# Surrogate-model predictions for real and hypothetical materials

- CaRu2Si2 (I4/mmm): ML-r2SCAN meta-GGA shear elastic modulus 71 GPa
- MnAl4Cr3Re16B8 (P-6m2): ML-r2SCAN meta-GGA shear elastic modulus 152 GPa